These calculated values have been blurred a little, so none is exact.

Property: E_bind for Fermi level at the valence band maximum (isolated defects minus complex); system: a pair made of an interstitial C atom and an interstitial F atom in diamond cubic Si (Fd-3m, cubic); approximate HSE06 value: 0.46 eV.
What does approximate HSE06 give for the interface segregation energy with respect to a bulk-like site in Si0.75Ge0.25 of N substituting for Ge or Si at the Si0.75Ge0.25/Si(001) heterointerface (impurity sheet density 1.69×10¹⁴ cm⁻²) (remark: another sort of site lies lower; the alloy is an ordered stand-in; a nearly equal site gives another shift)? about -0.09 eV.
Entry for a pair made of substitutional Li on the Al site and substitutional Mg on the Al site in wurtzite AlN: approximate HSE06 E_bind for (Li(Al)–Mg(Al)) (q = 0) from Li(Al) (q = 0) + Mg(Al) (q = 0) (isolated defects minus complex) = 0.9 eV.
The short answer is that the approximate r²SCAN+rVV10 with HSE06 band edges Ec(CaSO4) - Ec(BaS) for Cmcm CaSO4(010) on Fm-3m BaS(100) is 1.52 eV.
Method: approximate HSE06; property: relative energy when substituting for P in the first In0.5Ga0.5P atomic layer (main interface site = 0); structure: In0.5Al0.5P on (001) In0.5Ga0.5P with As substitution for P at the interface (impurity sheet density 1.55×10¹⁴ cm⁻²); value: about 0.1 eV.
In approximate r2SCAN, the segregation energy per point defect associated with the Σ3 twist (110) molybdenum grain boundary with an impurity C atom occupying interstice 1 is -0.9 eV.
According to approximate r²SCAN (VASP, relaxed, cells: 2), the segregation energy ΔE_seg vs. bulk for the P-doped a-Ti0.62(Si,Ge)0.38/Si0.5Ge0.5 interface (sample 1, dopant on Si site 3 in layer 1, coordination 2 Ti + 1 Ge + 2 Si) equals -1.36 eV.
According to approximate r2SCAN, the site energy inside Si0.5Ge0.5 with respect to that inside Ge for substitutional C on Ge or Si sites at the Si0.5Ge0.5/Ge(001) interface (impurity sheet density 1.55×10¹⁴ cm⁻²) (remark: the alloy is an ordered stand-in) equals about -0.21 eV.
With approximate PBE0, the E_bind for (Sr(La)–Y(La)) (q = -1) from Sr(La) (q = -1) + Y(La) (q = 0) (isolated defects minus complex) for a pair made of substitutional Sr on the La site and substitutional Y on the La site in A-La2O3 is 0.00 eV.
For reference, the approximate HSE06 + SOC Ev(Hg0.25Mg0.75S0.75Se0.25) - Ev(GaAs) for Hg0.25Mg0.75S0.75Se0.25/GaAs on GaAs(110) is -1.54 eV.
Within approximate HSE06, the E_mig for 3D diffusion for diffusion of Zn-site Ga via Zn vacancies in zinc-blende SeZn (F-43m, cubic, singly negative) comes to about 1.9 eV.
For the Sc-for-Ga or Sc-for-In substitution at the heterointerface of In0.5Ga0.5P on (001)-oriented GaAs (impurity sheet density 1.56×10¹⁴ cm⁻²), the energy on the Ga site in the fourth atomic layer of GaAs relative to the main interface site expected from approximate r2SCAN is about 0.3 eV.
The table lists the approximate r²SCAN+rVV10 with HSE06 band edges electron Schottky barrier for a Ta4N5(001) (I4/m) contact on GdTaO4(11-1) (P2/c) (remark: this method failed a lab check: a barrier's change between two metals on one substrate; 4f levels left out) as 0.66 eV.
Next is P63/mmc CrSb(10-10) on P-3m1 CaMg2N2(10-11) (remark: this method failed a lab check: work of separation), where approximate r²SCAN+rVV10 puts the ideal work of separation at about 0.67 J/m^2.
For a pair made of substitutional Al on the Hf site and substitutional Mg on the Hf site in monoclinic HfO2 (P21/c, monoclinic) (remark: the host may rearrange around Al_Hf–Mg_Hf(0)), the E_bind for neutral pair from neutral constituents (isolated defects minus complex) expected from approximate HSE06 is about 1.06 eV.
